Approximate values from a learned model for real and hypothetical materials (not first-principles results).

At the ML-r²SCAN with hybrid band edges level, amorphous Si0.7Dy0.3O1.85 on monolayer MoSe2 (remark: a learned potential made the glass; this method failed a lab check; 4f levels left out) shows a conduction band discontinuity (Si<sub>0.7</sub>Dy<sub>0.3</sub>O<sub>1.85</sub> relative to MoSe<sub>2</sub>) of 2.4 eV.